ML estimates.

With ML-DFT (r2SCAN), we obtain for SrAuSnF₇ (strontium gold tin fluoride) [#47] a CBM effective mass of 0.74 m_e.
Calculations on Cs₂PaY₂S₆ (cesium protactinium yttrium sulfide) [#12] with ML-r2SCAN+rVV10 yield a CBM effective mass of 1.18 m_e.
Calculations on Ra₄YTi₂BiO₁₂ [#2] with ML-r2SCAN+rVV10 yield a CBM effective mass of 0.75 m_e.
With ML-r2SCAN+rVV10, we obtain for C6H4N2O7 [P21] a CBM effective mass of 8.2 m_e.
Calculations on RbNa₆Li₂As₄Au [#2] with ML-r2SCAN+rVV10 yield a CBM effective mass of 0.44 m_e.
Calculations on SiGeB2P2C2 [Cc] with ML-DFT (r2SCAN) yield a CBM effective mass of 0.37 m_e.
With ML-r2SCAN+rVV10, we obtain for NaSbH₂Cl₈ [#12] a CBM effective mass of 1.84 m_e.
With ML-DFT (r2SCAN), we obtain for K₂H₂Nb₂O₆·H₂O [#14] a CBM effective mass of 3.3 m_e.
Calculations on RbCaHgCl₅ (rubidium calcium mercury chloride) [#15] with ML-r2SCAN+rVV10 yield a CBM effective mass of 0.70 m_e.
Calculations on CeRu4P12 [Im-3] with ML-DFT (r2SCAN) yield a CBM effective mass of 5.8 m_e.
Calculations on Cu[B(SH)₄]Cl [#85] with ML-DFT (r2SCAN) yield a CBM effective mass of 8.3 m_e.
Calculations on PbTe₃O₇ [#148] with ML-r2SCAN+U+rVV10 yield a CBM effective mass of 1.41 m_e.